Tl(0001) in contact with M′-fergusonite-type YTaO4(010)
functional: ML-r²SCAN+rVV10
remark: this method failed a lab check
work of separation: 0.38 J/m²

Pt(001) in contact with Hf-terminated aluminium diboride-type HfB2(0001)
functional: ML-r²SCAN+rVV10
remark: this method failed a lab check
work of separation: 6.35 J/m²

RuAl(110) on GeO2(0001) (quartz structure)
functional: ML-r²SCAN+rVV10
remark: this method failed a lab check
work of separation: 0.59 J/m²

Ir(111) on Sr-ended SrVO3(001) (cubic perovskite structure)
functional: ML-r²SCAN+rVV10
remark: this method failed a lab check
work of separation: 1.31 J/m²

CoAl(110) in contact with olivine-type Mg2SiO4(100)
functional: ML-r²SCAN+rVV10
remark: this method failed a lab check
work of separation: 0.94 J/m²

Ni(111) in contact with anti-rutile-type Ti2N(101)
functional: ML-r²SCAN+rVV10
remark: this method failed a lab check
work of separation: 3.63 J/m²

Pd(001) on B-ended VB2(0001) (aluminium diboride structure)
functional: ML-r²SCAN+rVV10
remark: this method failed a lab check
work of separation: 4.21 J/m²

Pt(111) in contact with rhombohedral MoB2-type MoB2(10−14)
functional: ML-r²SCAN+rVV10
remark: this method failed a lab check
work of separation: 4.01 J/m²

Co(0001) in contact with cubic perovskite-type KTaO3(110)
functional: ML-r²SCAN+rVV10
remark: this method failed a lab check
work of separation: 1.15 J/m²

Ir(111) in contact with fluorite-type CoSi2(110)
functional: ML-r²SCAN+rVV10
remark: this method failed a lab check
work of separation: 4.69 J/m²

Ag(111) in contact with Ti-terminated 211 MAX-type Ti2SC(0001)
functional: ML-r²SCAN+rVV10
remark: this method failed a lab check
work of separation: 3.25 J/m²

Rh(001) on Pd2Si(10−11) (Fe2P structure)
functional: ML-r²SCAN+rVV10
remark: this method failed a lab check
work of separation: 3.75 J/m²